These calculated values have been blurred a little, so none is exact

## elemental silicon, $\mathrm{O_{i}}$-$\mathrm{H_{i}}$ associate
approximate DFT-HSE06 results
binding energy of the complex (neutral pair from neutral constituents, isolated defects minus complex): -0.08 eV